Estimated by a model fitted to DFT

Fd-3m ZrW2(111) on P63/mmc CrSb(0001); ML-estimated r2SCAN+rVV10; work of interfacial separation: 3.8 J/m2
film of hexagonal Cd(10-10) on tetragonal GeO2(110); ML-estimated r2SCAN+rVV10 (remark: this method failed a lab check: work of separation); work of interfacial separation: 0.9 J/m2
film of scheelite-type SrZnF4(101) on tetragonal CaMoO4(101); ML-estimated r2SCAN+rVV10; work of interfacial separation: 1.5 J/m2
film of CsCl-type TiTc(110) on trigonal Te(10-10); ML-estimated r2SCAN+rVV10 (remark: this method failed a lab check: work of separation); work of interfacial separation: 2.9 J/m2
P4/mmm FePd(001) on P213 CoSi(100); ML-estimated r2SCAN+rVV10; work of interfacial separation: 4.5 J/m2
film of orthorhombic YSi(111) on CrB-type TaB(111); ML-estimated r2SCAN+rVV10; work of interfacial separation: 3.4 J/m2
film of hexagonal YB2(10-11) on t-HfO2(001); ML-estimated r2SCAN+rVV10 (remark: this method failed a lab check: work of separation); work of interfacial separation: 1.9 J/m2
film of monoclinic Lu2WO6(100) on hexagonal ZnO(11-20); ML-estimated r2SCAN+rVV10; work of interfacial separation: 1.3 J/m2
P63/mmc Tm(10-10) on I41/amd TiO2(101); ML-estimated r2SCAN+rVV10 (remark: this method failed a lab check: work of separation); work of interfacial separation: 3.1 J/m2
film of tetragonal Mo2N(001) on orthorhombic RuP2(010); ML-estimated r2SCAN+rVV10 (remark: this method failed a lab check: work of separation); work of interfacial separation: 2.8 J/m2
film of orthorhombic AlGaN2(010) [wurtzite (10-10)] on rhombohedral Fe2O3(10-11); ML-estimated r2SCAN+rVV10; work of interfacial separation: 1.8 J/m2
film of cubic Ca(111) on orthorhombic Cs2S3(110); ML-estimated r2SCAN+rVV10 (remark: this method failed a lab check: work of separation); work of interfacial separation: 1.2 J/m2
film of γ-Ni(111) on CuAu-type NbIr(110); ML-estimated r2SCAN+rVV10; work of interfacial separation: 5 J/m2
film of cubic ScSe(100) on rhombohedral Ba3Nb2O8(01-12); ML-estimated r2SCAN+rVV10 (remark: this method failed a lab check: work of separation); work of interfacial separation: 1 J/m2
Fm-3m SrF2(110) on I-42m Cu2ZnGeSe4(001); ML-estimated r2SCAN+rVV10; work of interfacial separation: 0.4 J/m2
film of tetragonal CoGa3(100) on cubic InP(110); ML-estimated r2SCAN+rVV10 (remark: this method failed a lab check: work of separation); work of interfacial separation: 1.5 J/m2
film of cubic Ba2MgWO6(100) on orthorhombic LaGaO3(001); ML-estimated r2SCAN+rVV10; work of interfacial separation: 1.5 J/m2
film of trigonal Ti2O(01-11) on face-centered cubic Pd(100); ML-estimated r2SCAN+rVV10; work of interfacial separation: 4.5 J/m2
film of orthorhombic TiSi(210) on TiSi2(001) [Cmcm]; ML-estimated r2SCAN+rVV10; work of interfacial separation: 2.4 J/m2
film of orthorhombic ZrTe5(010) on B3 BeTe(111)B; ML-estimated r2SCAN+rVV10 (remark: this method failed a lab check: work of separation); work of interfacial separation: 0.2 J/m2
Ca(111)/C49-structured TiSi2(111) stack; ML-estimated r2SCAN+rVV10 (remark: this method has passed no lab check, and failed one on pairs that react); work of separation (WoS): 2.2 J/m2
film of FeSi-type PdGa(110) on α-GaF3(10-14); ML-estimated r2SCAN+rVV10 (remark: this method failed a lab check: work of separation); work of interfacial separation: 0.9 J/m2
film of CsCl-type TiTc(110) on cubic LaZn(110); ML-estimated r2SCAN+rVV10; work of interfacial separation: 3 J/m2
Fm-3m SrF2(110) on Fm-3m RbI(110); ML-estimated r2SCAN+rVV10; work of interfacial separation: 0.4 J/m2
film of TiSi2(001) [Fddd] on rhombohedral BaTiF6(11-20); ML-estimated r2SCAN+rVV10 (remark: this method failed a lab check: work of separation); work of interfacial separation: 0.7 J/m2
film of orthorhombic CaTi2O4(001) on orthorhombic AuSn4(010); ML-estimated r2SCAN+rVV10; work of interfacial separation: 1.3 J/m2
film of orthorhombic Pt2Ge3(100) on rhombohedral KErS2(0001); ML-estimated r2SCAN+rVV10 (remark: this method failed a lab check: work of separation); work of interfacial separation: 0.4 J/m2
film of orthorhombic Ru2Si(001) on orthorhombic CaSnO3(100); ML-estimated r2SCAN+rVV10 (remark: this method failed a lab check: work of separation); work of interfacial separation: 2.7 J/m2
film of tetragonal Sn(100) on hexagonal PbI2(0001) [4H polytype]; ML-estimated r2SCAN+rVV10 (remark: this method failed a lab check: work of separation); work of interfacial separation: 0.2 J/m2
film of tetragonal Hf2Si(001) on cubic MgAg(100); ML-estimated r2SCAN+rVV10; work of interfacial separation: 3 J/m2
film of cubic ScS(100) on monoclinic TaON(100); ML-estimated r2SCAN+rVV10 (remark: this method failed a lab check: work of separation); work of interfacial separation: 1.6 J/m2
film of high-temperature hexagonal BaAl2O4(0001) on rosiaite-type PbSb2O6(11-20); ML-estimated r2SCAN+rVV10; work of interfacial separation: 2 J/m2